Calculated results with some random noise added

antiferrodistortive STO, F–F defect pair (F_{O}–F_{O}); approximate HSE06 (remark: sensitive to the host's soft mode; the perfect host can distort, which the reference lacks); binding energy (positive if they attract) (Fermi level at the conduction band's bottom): -0.06 eV
alpha-quartz germania, F–N defect pair (F_{O}–N_{O}); approximate HSE06 (remark: F_O–N_O(+1) has rearranged away from the named sites); binding energy (positive if they attract) (F_O(+1) + N_O(0) → F_O–N_O(+1)): 0.74 eV
cubic scandia, Mg–Si defect pair (Mg_{Sc}–Si_{Sc}); approximate HSE06 (remark: the host may rearrange around Mg_Sc(+1)); binding energy (positive if they attract) (Mg_Sc(+1) + Si_Sc(+1) → Mg_Sc–Si_Sc(+2)): 0.63 eV
diamond-cubic germanium in Fd-3m, C–F defect pair (C_{Ge}–F_{i}); approximate HSE06; binding energy (positive if they attract) (C_Ge(0) + F_i(-1) → C_Ge–F_i(-1)): 0.46 eV
wurtzite GaN in P63mc, F on N's site next to O on N's site; approximate HSE06; binding energy (positive if they attract) (Fermi level at mid-gap): -0.84 eV
monoclinic hafnia, Ca–Nb defect pair (Ca_{Hf}–Nb_{Hf}); approximate HSE06; binding energy (positive if they attract) (Ca_Hf(-2) + Nb_Hf(+1) → Ca_Hf–Nb_Hf(-1)): 0.92 eV
diamond cubic silicon, Au–S defect pair (Au_{Si}–S_{Si}); approximate HSE06; binding energy (positive if they attract) (between neutral defects): 2.33 eV
cubic yttria in Ia-3, Al–F defect pair (Al_{Y}–F_{O}); approximate HSE06; binding energy (positive if they attract) (Al_Y(0) + F_O(-1) → Al_Y–F_O(-1)): 0.84 eV
B1 magnesium oxide, B–Ti defect pair (B_{Mg}–Ti_{Mg}); approximate HSE06 (remark: B_Mg–Ti_Mg can rearrange into a lower defect); binding energy (positive if they attract) (B_Mg(0) + Ti_Mg(0) → B_Mg–Ti_Mg(0)): 0.29 eV
wurtzite aluminum nitride in P6_3mc, Be–vacancy defect pair (Be_{Al}–Va_{N}); approximate HSE06; binding energy (positive if they attract) (Be_Al(-1) + v_N(+1) → Be_Al–v_N(0)): 1.18 eV
ordered Hf0.5Zr0.5O2 in Pc, N–Y defect pair (N_{O}–Y_{Hf}), an ordered alloy; approximate HSE06; binding energy (positive if they attract) (N_O(+4) + Y_Hf(-1) → N_O–Y_Hf(+3)): 0.76 eV
IGZO in P2/m, Al–vacancy defect pair (Al_{Zn}–Va_{Zn}), an ordered alloy; approximate HSE06 (remark: the host may rearrange around Al_Zn–v_Zn(+2); a lower state of Al_Zn–v_Zn(+2) may be missing; the host may rearrange around v_Zn(+1); a lower state of v_Zn(+1) may be missing); binding energy (positive if they attract) (Al_Zn(+1) + v_Zn(+1) → Al_Zn–v_Zn(+2)): 0.1 eV
4H-SiC in P63mc, Al on Si's site next to B on Si's site; approximate HSE06; binding energy (positive if they attract) (Al_Si(0) + B_Si(0) → Al_Si–B_Si(0)): 0.85 eV
monoclinic gallium(III) oxide, Ca–Zr defect pair (Ca_{Ga}–Zr_{Ga}); approximate HSE06; binding energy (positive if they attract) (Ca_Ga(-1) + Zr_Ga(+1) → Ca_Ga–Zr_Ga(0)): 0.24 eV
zincite (zinc oxide), Mg–Sn defect pair (Mg_{Zn}–Sn_{Zn}); approximate HSE06; binding energy (positive if they attract) (between neutral defects): 0.24 eV
h-boron nitride, Si–H defect pair (Si_{B}–H_{i}); approximate HSE06; binding energy (positive if they attract) (Fermi level at the valence band's top): -0.77 eV